amorphous La68As32 oxynitride with 33% N | ML-r2SCAN meta-GGA (remark: a learned potential made the glass) | formation energy: -2.44 eV/atom
KCoO4 (space group Pbcn, no. 60), temperature: 300 K | ML-r2SCAN meta-GGA | isotopically pure lattice thermal conductivity: 1.25 W/(m K)
TiGe2(010)/TlSe(211) stack | ML-r²SCAN+rVV10 with HSE06 band edges (remark: this method failed a lab check) | electron barrier: 0.21 eV
a-In33Si5.8O61.2 | ML-r2SCAN meta-GGA (remark: a learned potential made the glass) | static dielectric constant: 14.4
W2CoNi6 (space group C2/m, no. 12), (31-1)-oriented surface | ML-DFT (PBEsol) | work function: 5.13 eV
Cs2LiNd(BO3)2 (space group Pbcm, no. 57) | ML-r2SCAN meta-GGA | electron effective mass: 0.72 m_e
BiAs3Te6 (space group P21/m, no. 11), (10-1)-oriented surface | ML-r²SCAN+rVV10 | ionization potential: 4.80 eV
Y2Cr3O12 (space group Fddd) | ML-r2SCAN meta-GGA | formation energy: -2.49 eV/atom